A fitted model's guesses for materials that may not exist (not simulated directly)

[ML-DFT-r2SCAN] HfO2–Ba3Sn interface (remark: a learned potential made the glass; this method failed a lab check): effective work function = 3.22 eV
[ML-DFT-r2SCAN] Al2O3–crystalline Ni3GaN4 interface (remark: a learned potential made the glass; this method failed a lab check): effective work function = 4.21 eV
[ML-DFT-r2SCAN] ZrO2–Zn3Co interface (remark: a learned potential made the glass; this method failed a lab check): effective work function = 3.85 eV
[ML-DFT-r2SCAN] SiO2–YPb interface (remark: a learned potential made the glass; this method failed a lab check): effective work function = 3.53 eV
[ML-DFT-r2SCAN] MgBe on amorphous Al2O3 (remark: a learned potential made the glass; this method failed a lab check): effective work function = 3.39 eV
[ML-DFT-r2SCAN] SiO2–HfBi interface (remark: a learned potential made the glass; this method failed a lab check): effective work function = 4.19 eV
[ML-DFT-r2SCAN] crystalline WAlC2 on amorphous HfO2 with 2 O/nm² between them (remark: a learned potential made the glass; this method failed a lab check): effective work function = 4.02 eV
[ML-DFT-r2SCAN] ZrO2–Ti3Au interface, with 2 O/nm² at the interface (remark: a learned potential made the glass; this method failed a lab check): effective work function = 3.72 eV
[ML-DFT-r2SCAN] SiO2–Cd3Rh interface (remark: a learned potential made the glass; this method failed a lab check): effective work function = 3.75 eV
[ML-DFT-r2SCAN] Al2O3–BaMg interface (remark: a learned potential made the glass; this method failed a lab check): effective work function = 3.26 eV
[ML-DFT-r2SCAN] HfSiO4–largely disordered AlPt interface (remark: a learned potential made the glass; this method failed a lab check): effective work function = 4.32 eV
[ML-DFT-r2SCAN] HfSiO4–crystalline Hf3WN4 interface, with 4.5 O/nm² at the interface (remark: a learned potential made the glass; this method failed a lab check): effective work function = 4.42 eV
[ML-DFT-r2SCAN] Sr3Mn on amorphous HfSiO4 (remark: a learned potential made the glass; this method failed a lab check): effective work function = 3.65 eV
[ML-DFT-r2SCAN] ZrO2–TlV interface, with 4.5 O/nm² at the interface (remark: a learned potential made the glass; this method failed a lab check): effective work function = 4.26 eV
[ML-DFT-r2SCAN] Al2O3–BiZr interface (remark: a learned potential made the glass; this method failed a lab check): effective work function = 4.00 eV
[ML-DFT-r2SCAN] SiO2–W3Cu interface (remark: a learned potential made the glass; this method failed a lab check): effective work function = 4.10 eV